Rough figures, taken from calculations and perturbed at random.

Modelling migration of the C$_{O}$–V$_{O}$ pair in aluminum oxide (Al$_2$O$_3$) (R$\bar{3}$c, corundum, -2 charge state) (remark: At the highest saddle the closed shell isn't the lowest electronic state) with approximate r²SCAN, one finds that the energy of the highest-lying transition state in which the impurity atom moves is 4.03 eV.
Modelling Ge migration by the vacancy mechanism in Rh (Fm-3m, fcc, on Rh's site, paired with a vacancy of Rh) with approximate r²SCAN, one finds that the energy of the highest-lying transition state in which the impurity atom moves is 0.25 eV.
With approximate HSE06, the pairing energy (neutral defects, isolated defects minus complex) for the (Ge$_{Si}$–Se$_{Si}$) defect complex in silicon (Si) is about 0.1 eV.
This section concerns C in place of Ge or Si at the interface of Ge on Si(110) (1.59×10¹⁴ per cm²), whose partition energy ΔE$_{part}$ (in Ge relative to in Si) in approximate HSE06 is about 0.11 eV.
Next is P for Si in plane 5 (site 1, with 4 Si as neighbours) at a contact of amorphous Ti0.50Si0.50 on Si, sample 17, where approximate r2SCAN (VASP, unrelaxed) puts the Φ$_{Bn}$ shift at about -0.91 eV.
Approximate r²SCAN predicts the pairing energy (Ge$_{Y}$ (q = +1) + N$_{O}$ (q = +4) -> (Ge$_{Y}$–N$_{O}$) (q = +5), isolated defects minus complex) for Ge on Y's site next to N on O's site in cubic Y2O3 (Ia-3) (remark: Ge_Y–N_O(+5) may not be converged) to be 0.03 eV.
Within the approximate r2SCAN+rVV10 with HSE06 band edges approximation, the conduction band lineup (film measured from the substrate) for TiO$_2$ (112) (I4$_1$/amd) on top of B1 HoN (100) (remark: 4f levels left out) takes the value -0.2 eV.
Checked the approximate r2SCAN with HSE06 band edges φ$_{Bn}$ for Gd on InAlP2(001) (remark: this method failed a lab check: a barrier's change between two contacts on one III–V crystal; this method failed a lab check: a barrier's change between two nitrides or other such compounds on Si or Ge; 4f levels left out) and got 0.69 eV.
Question: For ZnTe (110) with an IrSn overlayer (remark: this method failed its lab check), what is the φ$_{Bn}$ in approximate r2SCAN with HSE06 band edges? Answer: 0.89 eV.
We report the approximate r²SCAN segregation energy per defect for a Σ = 11 (113) CSL boundary in iridium with Si inserted in void 1 and H in place of the tightly packed Ir atom as -0.89 eV.
Note on boron occupying Ge or Si lattice sites at the interface of germanium on (111)-oriented silicon (areal density 1.95 × 10¹⁴ cm⁻²): partition energy ΔE$_{part}$ (in Ge relative to in Si) with approximate r²SCAN is -0.59 eV.
In the case of the C (0001) (graphite structure)/Mo (110) interface (remark: this method failed its lab check), the ideal work of separation from approximate r2SCAN+rVV10 is 0.8 J m-2.
In this work, the φ$_{Bp}$ for monolayer ZrNCl on Ni(111) (remark: this method failed a lab check: a barrier's change between two contacts, against spectra) at the approximate r2SCAN+rVV10 with HSE06 band edges level is about 3.12 eV.
Next is the (Al$_{Sc}$–Zr$_{Sc}$) defect complex in C-type scandia, where approximate r²SCAN puts the (0/-1) acceptor level above the valence band at about 4.1 eV.
The approximate HSE06 pairing energy (neutral defects, isolated defects minus complex) for the (O$_{N}$–O$_{N}$) defect complex in c-boron nitride is about 2.06 eV.
If you need the pairing energy (neutral defects, isolated defects minus complex) for the (Sb$_{Sn}$–Sb$_{Sn}$) defect complex in rutile tin dioxide (P4$_2$/mnm), approximate HSE06 gives -0.3 eV.
